Formula; Space group; Theory; Adsorption energy of O by HSE06+D4 [eV]
Sc2SiTe (1 0 0) surface; I-42d, No. 122; an ML model of the study of adsorption in HSE06+D4 (starting from r2SCAN+rVV10's structures); -1.82